# Estimates from a network trained on simulations for real and hypothetical materials (not simulated directly)

ML-r²SCAN+rVV10 with HSE06 band edges run on Sb(0001) coating on Ti-ended CaTiO3(010) finished: electron Schottky barrier = 1.04 eV
ML-DFT (r2SCAN) run on Sr4PtO6 (space group R-3c), Sr and Pt on each other's sites, charge: 0 finished: site-exchange energy for two neighboring atoms = 4.13 eV